Estimates, from a fitted model

# ML-estimated lattice thermal conductivity [W/m·K]
CaMg₂P₂ is 5.9
CeSSe is 2.60
CrFeP₆ is 15.2
Li₂SnHgSe₄ is 1.12
Ce0.91Fe4Sb11.8503O0.1197 is 1.52
Sr2Be3P10 (F-43m) is 5.3
cubic SrSb₆Ni (Im3̄, No. 204) is 1.12